Surrogate-model predictions

Calculations on R-3m SmSI(0001) with a P4<sub>2</sub>/mnm RuO<sub>2</sub>(101) overlayer with estimated r²SCAN+rVV10 (remark: this method failed a lab check: work of separation) yield a work per unit area to separate the interface into two free surfaces of 0.3 J/m^2. With estimated r²SCAN+rVV10, we obtain for I4/mmm Pt2Si(112) on I4/mmm Ba2ZrO4(001) (remark: this method failed a lab check: work of separation) a work per unit area to separate the interface into two free surfaces of 1.3 J/m^2. Calculations on Pbcm PbO(100) with a P4/mmm TiAl(001) overlayer with estimated r²SCAN+rVV10 (remark: this method failed a lab check: work of separation) yield a work per unit area to separate the interface into two free surfaces of 1.3 J/m^2. With estimated r²SCAN+rVV10, we obtain for Fm-3m Th(110) with a Fm-3m VN(100) overlayer a work per unit area to separate the interface into two free surfaces of 2.2 J/m^2. With estimated r²SCAN+rVV10, we obtain for Cmc2<sub>1</sub> Ca<sub>3</sub>Ti<sub>2</sub>O<sub>7</sub>(110) with a Fm-3m Rb<sub>2</sub>Se(111) overlayer a work per unit area to separate the interface into two free surfaces of 0.7 J/m^2. With estimated r²SCAN+rVV10, we obtain for Fm-3m HgF<sub>2</sub>(100) with a Fm-3m HfN(100) overlayer (remark: this method failed a lab check: work of separation) a work per unit area to separate the interface into two free surfaces of 4.1 J/m^2. With estimated r²SCAN+rVV10, we obtain for P-6m2 NbN(10-12) on Fm-3m SnTe(110) (remark: this method failed a lab check: work of separation) a work per unit area to separate the interface into two free surfaces of 2.2 J/m^2. Calculations on Ti<sub>2</sub>N(111) with a CuZn(110) overlayer with estimated r²SCAN+rVV10 (remark: this method has passed no lab check, and failed one on pairs that react) yield a reversible work per unit area to separate the interface into two free surfaces of 2.6 J/m^2. With estimated r²SCAN+rVV10, we obtain for Immm Li<sub>2</sub>PdO<sub>2</sub>(001) with a P6<sub>3</sub>22 Ni<sub>3</sub>N(10-11) overlayer (remark: this method failed a lab check: work of separation) a work per unit area to separate the interface into two free surfaces of 1.6 J/m^2. Calculations on P6<sub>3</sub>/mmc SrAgP(10-12) with a P4/nmm BaHCl(001) overlayer with estimated r²SCAN+rVV10 yield a work per unit area to separate the interface into two free surfaces of 0.6 J/m^2. With estimated r²SCAN+rVV10, we obtain for R-3m PdCoO2(01-12) on F-43m ZnSe(110) (remark: this method failed a lab check: work of separation) a work per unit area to separate the interface into two free surfaces of 0.6 J/m^2. With estimated r²SCAN+rVV10, we obtain for P63/mmc Be(10-11) on P6/mmm YSi2(11-20) a work per unit area to separate the interface into two free surfaces of 2 J/m^2. With estimated r²SCAN+rVV10, we obtain for P3<sub>2</sub>21 CaIr<sub>2</sub>P<sub>2</sub>(10-10) with a Pm-3m CsPbF<sub>3</sub>(110) overlayer a work per unit area to separate the interface into two free surfaces of 1 J/m^2. Calculations on P2<sub>1</sub>/m MoTe<sub>2</sub>(001) with an I4/mcm Co<sub>2</sub>B(211) overlayer with estimated r²SCAN+rVV10 yield a work per unit area to separate the interface into two free surfaces of 1.4 J/m^2. With estimated r²SCAN+rVV10, we obtain for Fm-3m Li<sub>2</sub>S(110) with an I4/mmm KrF<sub>2</sub>(101) overlayer a work per unit area to separate the interface into two free surfaces of 1.2 J/m^2. With estimated r²SCAN+rVV10, we obtain for Fm-3m RbBr(100) with a P-3m1 Co<sub>2</sub>AlSi<sub>2</sub>(11-20) overlayer (remark: this method failed a lab check: work of separation) a work per unit area to separate the interface into two free surfaces of 0.3 J/m^2. With estimated r²SCAN+rVV10, we obtain for P6<sub>3</sub>/mmc Zn(0001) with a Pnma PtSi(100) overlayer a work per unit area to separate the interface into two free surfaces of 2 J/m^2. Calculations on R-3c CaCO<sub>3</sub>(0001) with a P-3m1 SrMg<sub>2</sub>Bi<sub>2</sub>(0001) overlayer with estimated r²SCAN+rVV10 yield a work per unit area to separate the interface into two free surfaces of 0.8 J/m^2. Calculations on Pm-3n V<sub>3</sub>Si(110) with a P4/mbm Ta<sub>3</sub>B<sub>2</sub>(100) overlayer with estimated r²SCAN+rVV10 yield a work per unit area to separate the interface into two free surfaces of 5.5 J/m^2. Calculations on Cmmm Ta5B6(111) on I41/amd Mo2N(001) with estimated r²SCAN+rVV10 yield a work per unit area to separate the interface into two free surfaces of 3.7 J/m^2.